Machine-learning estimates for possibly hypothetical materials (not first-principles results)

ML-r²SCAN+D4 gives a (11-2)-oriented surface of CsLiInBr<sub>3</sub> [P2<sub>1</sub>/m] an ionization potential of 5.23 eV.
ML-r²SCAN+rVV10 predicts that a (116)-oriented surface of RbTl<sub>2</sub>YCl<sub>6</sub> [P-4m2] has an ionization potential of 6.70 eV.
ML-DFT-r2SCAN gives the (100) surface of BaHfSe3 [Pnma] an ionization potential of 5.84 eV.
ML-DFT-r2SCAN gives a (01-11)-oriented surface of Sr<sub>7</sub>SnC<sub>3</sub>N<sub>6</sub>F<sub>12</sub> [P-3m1] an ionization potential of 4.96 eV.
ML-DFT-r2SCAN gives a (010)-oriented surface of BaPbSi<sub>2</sub>O<sub>6</sub> [Cmcm] an ionization potential of 4.60 eV.
ML-DFT-r2SCAN gives a (011)-oriented surface of Sb<sub>3</sub>O<sub>7</sub>Cl [Pmmn] an ionization potential of 7.98 eV.
ML-DFT-r2SCAN gives the (10-11) surface of ZnAsO3 [P-31m] an ionization potential of 6.99 eV.
ML-r²SCAN+U gives a (-111)-oriented surface of CaCrRh<sub>2</sub>O<sub>7</sub> [P-1] an ionization potential of 5.65 eV.
ML-DFT-r2SCAN gives a (100)-oriented surface of EuGdO<sub>3</sub> [Pnma] an ionization potential of 4.90 eV.
ML-r²SCAN+rVV10 gives a (010)-oriented surface of Ag<sub>2</sub>HgGeS<sub>4</sub> [Pmn2<sub>1</sub>] an ionization potential of 5.64 eV.
ML-DFT-r2SCAN gives a (310)-oriented surface of Sr<sub>35</sub>Ni<sub>5</sub>Se<sub>32</sub>O<sub>8</sub> [Cm] an ionization potential of 3.77 eV.
ML-DFT-r2SCAN predicts that the (001) surface of Pb12HgPt5O18 [P-1] has an ionization potential of 4.11 eV.
ML-DFT-r2SCAN predicts that a (001)-oriented surface of Zr<sub>6</sub>Si<sub>7</sub>O<sub>26</sub> [P2<sub>1</sub>] has an ionization potential of 7.81 eV.
ML-DFT-r2SCAN gives a (110)-oriented surface of Ag<sub>2</sub>CO<sub>3</sub> [C2/c] an ionization potential of 5.35 eV.
ML-r²SCAN+U predicts that a (110)-oriented surface of Sr<sub>2</sub>BiSbO<sub>6</sub> [C2/m] has an ionization potential of 4.42 eV.
ML-DFT-r2SCAN gives a (001)-oriented surface of MnBi<sub>6</sub>O<sub>12</sub> [P-1] an ionization potential of 5.03 eV.